Surrogate-model predictions

{"compound": "w-AlN", "system": "nearest-neighbor pair of Ga on the Al site and an As atom occupying a N site", "method": "surrogate HSE06", "remark": "shallow levels aren't counted", "thermodynamic charge transition level (+1/0) from the valence band [eV]": 1.3}